# ML estimates for materials that may not exist

When stannous sulfate (SnSO$_{4}$) (Pnma) is calculated with ML-HSE, the electronic permittivity is 3.16. We ran ML-r2SCAN+rVV10 on the FeAs$_{2}$(010)/SnO$_{2}$(110) interface (remark: this method failed a lab check) and found that its work of separation is 1.17 J/m². We ran ML-HSE on a cobalt-on-rhodium substitution (CoRh) in RhCuO$_{2}$ (R$\bar{3}$m) (remark: further charges may be stable) and found that its transition level above valence band (0/-1) is 0.89 eV. When AuAgSc$_{2}$Se$_{4}$ (P$\bar{6}$m2) is calculated with ML-r2SCAN+rVV10, the mean electron effective mass is 0.75 m_e. When a neutral chromium-site vacancy (VCr) in HfCrSe$_{4}$ (C2/m) (under chromium-rich conditions) is calculated with ML-r²SCAN, the formation energy is 4.23 eV. We ran ML-r2SCAN+rVV10 with HSE06 band edges on K-terminated cubic perovskite-type KMgF$_{3}$(001) covered by Hf(0001) and found that its electron barrier is 2.93 eV. When a SrHf gate electrode on HfO$_{2}$ is calculated with ML-r²SCAN (remark: a learned potential made the glass), the unrelaxed work of separation is 2.69 J/m². When amorphous Ge$_{6}$Sb$_{66}$S$_{28}$ is calculated with ML-r2SCAN+rVV10 (remark: a learned potential made the glass), the density is 5.23 g/cm³. We ran ML-r²SCAN on the (001) facet of Mg$_{26}$O$_{25}$ (P4/mmm) and found that its work function is 2.90 eV. When As on S's site in BaAs2S4 (Cc) (in the growth that favours it most) is calculated with ML-r2SCAN+rVV10 with HSE06 band edges (remark: further charges may be stable), the formation energy with Fermi level in mid gap is 1.17 eV. When B$_{15}$H$_{12}$ClN$_{5}$O (P2$_{1}$) is calculated with ML-r2SCAN+rVV10, the mean electron effective mass is 7.2 m_e. When amorphous (TiO$_{2}$)$_{0.78}$(Nb$_{2}$O$_{5}$)$_{0.146}$(Sc$_{2}$O$_{3}$)$_{0.049}$(Ta$_{2}$O$_{5}$)$_{0.024}$ is calculated with ML-r2SCAN+rVV10 (remark: a learned potential made the glass), the formation energy is -3.21 eV/atom. We ran ML-r2SCAN+U on NaMgSnAtO6 (P312) and found that its mean electron effective mass is 0.69 m_e. When a native bismuth interstitial (Bi$_{\mathrm{i}}$) in MoBi$_{2}$O$_{6}$ (P4$_{2}$/mnm) is calculated with ML-HSE (remark: further charges may be stable), the transition level above valence band (+1/0) is 1.50 eV. When TaNi3 on GaN(10-10) is calculated with ML-r2SCAN with HSE06 band edges (remark: this method failed a lab check), the electron barrier is 0.89 eV. We ran ML-LAK on Sr$_{4}$GeSi (R$\bar{3}$m) and found that its formation energy is -0.49 eV/atom.